NiVO4 in P2/c / ML-r2SCAN+U shifted to the HSE06 gap / direct absorption coefficient at 589 nm: 29.4 per μm
Li2PdBr6 in P-31m / ML-r2SCAN+rVV10 shifted to the HSE06 gap / direct absorption coefficient at 589 nm: 7.0 per μm
NaSrLuS3 in Cmcm / ML-r2SCAN shifted to the HSE06 gap / direct absorption coefficient at 589 nm: 0.0 per μm
Sr2ScPaS6 in R3 / ML-r2SCAN+rVV10 shifted to the HSE06 gap / direct absorption coefficient at 589 nm: 0.0 per μm
NaAgCdCl4 in Imma / ML-r2SCAN+rVV10 shifted to the HSE06 gap / direct absorption coefficient at 589 nm: 0.0 per μm
SrPtO3 in R-3c / ML-r2SCAN shifted to the HSE06 gap / direct absorption coefficient at 589 nm: 11.3 per μm
K3Fe2(NO3)2F7 in C2/m / ML-r2SCAN shifted to the HSE06 gap / direct absorption coefficient at 589 nm: 0.0 per μm
AgMoO2(AsO4) in P212121 / ML-r2SCAN shifted to the HSE06 gap / direct absorption coefficient at 589 nm: 0.0 per μm
Sr3Mn2BeAs2P2 in C2/m / ML-r2SCAN shifted to the HSE06 gap / direct absorption coefficient at 589 nm: 10.2 per μm
Na2Ge5Si4O14 in P-1 / ML-r2SCAN shifted to the HSE06 gap / direct absorption coefficient at 589 nm: 0.0 per μm
Ba12Ta4Nb2O27 in P-42m / ML-r2SCAN shifted to the HSE06 gap / direct absorption coefficient at 589 nm: 0.0 per μm
Ca2Al2SiO7 in Cc / ML-r2SCAN shifted to the HSE06 gap / direct absorption coefficient at 589 nm: 0.0 per μm